The numbers that follow are not calculations or measurements: all are machine-learned estimates of what the specified method would give. Some random noise has been added.

Within ML-HSE06, the neutral-state binding energy for Li at a site normally held by Si in the first coordination shell of an extra Ru atom between lattice sites in SiGe, ordered as zinc blende (the real alloy is random) comes to 2.78 eV.
If you need the binding energy for Li occupying one Si site with the Be_Si substitutional defect as its nearest neighbour in Si (remark: all defects neutral), ML-HSE06 gives 2.0 eV.
[ML-r2SCAN+rVV10] The work of separation (relaxed, with the impurity staying on whichever surface gives the lower energy) for Au(111) on WB(112) (α-MoB structure) with 7.8 atoms/nm² of S trapped beneath the film (remark: this method has passed no lab check, and failed one on pairs that react) is 0.7 J/m².
The ML-r2SCAN interface segregation energy (referenced to the dopant inside the semiconductor, negative if the best interface site attracts it) for a substitutional C atom where amorphous SrO meets SiGe(001) (remark: an idealized interface; a learned potential made the glass) is about -1.20 eV.
The ML-HSE06 prediction for the neutral binding energy (referenced to the two isolated neutral defects, positive if pairing is favoured) of a pair of adjacent defects in SiGe comprising Li at an interstitial site and the W_Si substitutional defect is 1.4 eV.
The ML-r2SCAN functional places the segregation energy per atom (most stable interface position minus a position inside the semiconductor) for N occupying one Si site at the YSe/Si(001) interface (remark: an idealized interface) at -1.8 eV.
If you need the pair stabilization energy (energy saved by combining two neutral defects into a neutral complex) for N substituting for O in the first coordination shell of a single Hf interstitial in bixbyite Sc2O3, ML-HSE06 gives 5.1 eV.
